Fe (110)/polar orthorhombic hafnia-type HfO$_{2}$ (110) / ML-r²SCAN+rVV10 with HSE06 band edges / Schottky barrier Φ$_{n}$: 2.41 eV
Cd(0001) on ScN(001) (rock salt structure) / ML-r²SCAN+rVV10 with HSE06 band edges / Schottky barrier Φ$_{n}$: -0.22 eV
W (110)/LaAlO$_{3}$ (11−20) / ML-r²SCAN+rVV10 with HSE06 band edges / Schottky barrier Φ$_{n}$: 1.37 eV
Cd (0001)/LaInO$_{3}$ (001) / ML-r²SCAN+rVV10 with HSE06 band edges / Schottky barrier Φ$_{n}$: 1.46 eV
CuZn (110)/HfSiO$_{4}$ (101) / ML-r²SCAN+rVV10 with HSE06 band edges / Schottky barrier Φ$_{n}$: 3.51 eV
Pb (001)/Sr-terminated SrSnO$_{3}$ (010) / ML-r²SCAN+rVV10 with HSE06 band edges / Schottky barrier Φ$_{n}$: 0.60 eV
Ta (110)/SrO (001) / ML-r²SCAN+rVV10 with HSE06 band edges / Schottky barrier Φ$_{n}$: 0.60 eV
Co (0001)/SrSnO$_{3}$ (001) / ML-r²SCAN+rVV10 with HSE06 band edges / Schottky barrier Φ$_{n}$: 0.19 eV
Sn (100)/SnO$_{2}$ (100) / ML-r²SCAN+rVV10 with HSE06 band edges / Schottky barrier Φ$_{n}$: -0.66 eV
Pb (001)/Ta$_{3}$N$_{5}$ (011) / ML-r²SCAN+rVV10 with HSE06 band edges / Schottky barrier Φ$_{n}$: 0.00 eV
Re (0001)/polar orthorhombic hafnia-type HfO$_{2}$ (110) / ML-r²SCAN+rVV10 with HSE06 band edges / Schottky barrier Φ$_{n}$: 2.58 eV
Pd (001)/Y$_{2}$Si$_{2}$O$_{7}$ (110) / ML-r²SCAN+rVV10 with HSE06 band edges / Schottky barrier Φ$_{n}$: 3.06 eV